Calculated results with some random noise added

Within approximate HSE06 hybrid DFT, the Ca–vacancy complex (Ca(Y)–V(Y)) in C-type O3Y2 (remark: Ca_Y–v_Y(+2) can rearrange into a lower defect; the host may rearrange around Ca_Y–v_Y(+2); the host may rearrange around v_Y(+2); a lower state of v_Y(+2) may be missing) is found to have an E_bind for Ca(Y)^{0} + V(Y)^{2+} -> (Ca(Y)-V(Y))^{2+} (> 0 is attractive) of 0.37 eV.
A vacancy of O next to a vacancy of O in HfO2 in Pca21 was studied in approximate HSE06 hybrid DFT, where its E_bind for V(O)^{0} + V(O)^{+} -> (V(O)-V(O))^{+} (> 0 is attractive) equals 0.05 eV.